Learned estimates of DFT results for materials that may not exist (not calculations)

- Zr-Pd-Ir-Zn compound ZrPdIrZn (I-4m2): ML-DFT (r2SCAN) universal anisotropic index 1.13
- Pd4InP10 (R3m): ML-DFT (r2SCAN) universal anisotropic index 0.70
- SrYCuTe2Se (Cmcm): ML-r2SCAN+rVV10 universal anisotropic index 0.31
- Th3Sb2P2 (I-43d): ML-r2SCAN+rVV10 universal anisotropic index 0.124